Estimated by a model fitted to DFT

compound  case  functional  pair binding energy (F_{P} (q = +2) + V_{P} (q = +1) → (F_{P}–V_{P}) (q = +3), > 0 is attractive) [eV]
zinc-blende GaP  fluorine–vacancy complex (F_{P}–V_{P})  surrogate HSE06 hybrid DFT  -0.06